{"formula": "orthorhombic NiSi(111)/brownmillerite-type Ca2Al2O5(110), fit 2", "xc": "ML-r2SCAN+rVV10 with HSE06 band edges", "remark": "this method failed a lab check", "n-type SBH [eV]": 2.85}
{"formula": "Fe55Co23B7P15 metallic glass", "xc": "ML-r²SCAN", "remark": "a learned potential made the glass", "mass density ρm [g cm⁻³]": 7.40}
{"formula": "IrGe on ZnS(001)", "xc": "ML-r²SCAN", "areal energy density of the interface [J/m²]": 1.32}
{"formula": "amorphous Te55Se33B12 oxide", "xc": "ML-r²SCAN", "remark": "a learned potential made the glass", "static relative permittivity εr": 17.2}
{"formula": "a-P0.52Si0.48O0.502N1.172", "xc": "ML-r2SCAN+rVV10", "remark": "a learned potential made the glass", "mass density ρm [g cm⁻³]": 2.97}
{"formula": "Mo10Re3Al", "sg": "No. 123", "case": "(111) surface plane", "xc": "ML-r²SCAN", "surface formation energy [J/m²]": 3.10}
{"formula": "a-Y0.7Si0.3ON0.43/GaN insulator-semiconductor interface", "xc": "ML-r2SCAN with hybrid band edges", "remark": "a learned potential made the glass; this method failed a lab check", "ΔEc (Y0.7Si0.3O1N0.43 relative to GaN) [eV]": 1.63}
{"formula": "SbO(BF4)", "sg": "P21", "xc": "ML-HSE06", "estimated bandgap energy [eV]": 6.27}
{"formula": "Ti3Au deposited on AlGaN2(0001)", "xc": "ML-r2SCAN with HSE06 band edges", "remark": "this method failed a lab check", "n-type SBH [eV]": 0.76}
{"formula": "a-(TiO2)0.837(Sc2O3)0.163", "xc": "ML-r2SCAN+rVV10", "remark": "a learned potential made the glass", "mass density ρm [g cm⁻³]": 3.93}
{"formula": "amorphous Nb89Mo11 oxide", "xc": "ML-r2SCAN+rVV10", "remark": "a learned potential made the glass", "Young's modulus [GPa]": 60}
{"formula": "BaLaCrO4", "sg": "P21212", "xc": "ML-r2SCAN+U", "remark": "without LO-TO splitting", "highest-frequency Γ mode without LO–TO splitting [cm^-1]": 676}
{"formula": "SrPd4Mg12", "sg": "No. 204", "case": "(100) surface plane", "xc": "an ML model of the study of adsorption in HSE06+D4 (starting from r2SCAN's structures)", "energy of adsorption of OH from the D4-corrected HSE06 hybrid functional [eV]": -1.99}
{"formula": "film of α-Ge3N4(10-10) on cubic BaSiO3(110)", "xc": "ML-r2SCAN+rVV10 with HSE06 band edges", "VBM of Ge3N4 relative to BaSiO3 [eV]": 1.50}
{"formula": "monolayer phosphorene on PdTe2", "xc": "ML-r2SCAN+rVV10", "work per unit area to rigidly separate the interface [J/m²]": 0.33}
{"formula": "F-43m ZnTe(110) on Fm-3m Mg2Ge(110)", "xc": "ML-r2SCAN+rVV10 with HSE06 band edges", "VBM of ZnTe relative to Mg2Ge [eV]": -0.92}
{"formula": "Co2AuCu6", "sg": "No. 189", "xc": "ML-r²SCAN", "Drude plasma energy ħΩ_p [eV]": 4.87}
{"formula": "FeBe4", "sg": "I4/m", "xc": "ML-r²SCAN", "estimated bandgap energy [eV]": 0.00}
{"formula": "triclinic Te3SeO8(001)/cubic SiGe(110) stack", "xc": "ML-r2SCAN+rVV10", "remark": "this method failed a lab check", "work of separation [J/m²]": 0.73}
{"formula": "cubic RhSi(111)/monoclinic Y2MoO6(100) stack", "xc": "ML-r2SCAN+rVV10", "remark": "this method failed a lab check", "work of separation [J/m²]": 1.62}
{"formula": "Ti in Ir at 500 K", "xc": "ML-r²SCAN", "ΔG_seg at grain boundaries [eV]": -0.22}
{"formula": "Ba2Ca3C2F8", "sg": "No. 186", "xc": "ML-r²SCAN", "static dielectric constant κ": 9.4}
{"formula": "SrFe4V2O12", "sg": "No. 160", "xc": "ML-HSE06", "ion-clamped dielectric constant": 4.62}
{"formula": "crystalline MoFeC2 on an a-HfO2 substrate", "xc": "ML-r²SCAN", "remark": "a learned potential made the glass; this method failed a lab check", "effective workfunction Φ_eff [eV]": 4.54}